- CaMn2PN (No. 63): ML-r2SCAN vibrational contribution to the free energy at 100 K 49.6 meV per atom
- Al2VAg3Se3S4 (No. 2): ML-r2SCAN polaron-renormalized electron effective mass 2.97 m0
- P6_3/mmc AgAlO2 (10-10)/Pm-3m PbTiO3 (100) heterostructure: ML-r2SCAN+rVV10 with HSE06 band edges electron barrier from PbTiO3 into AgAlO2 0.10 eV
- LiScSi2O6 (C2/c), (11-1) surface: ML-r2SCAN E − E_VBM of occupied surface states 0.92 eV
- AgGe14Ga (No. 38): ML-r2SCAN bulk modulus divided by modulus of rigidity 1.56
- CaTiN2 (No. 156): ML-HSE06 estimated band gap with SOC 1.47 eV
- FeRh10Cu3 (No. 36): ML-r2SCAN modulus of the electron spin polarization P(EF) 0.4 %
- Mg3CrFe3SbSe12 (No. 36): ML-r2SCAN+rVV10 DOS(EF) (with SOC) 0.184 per eV per atom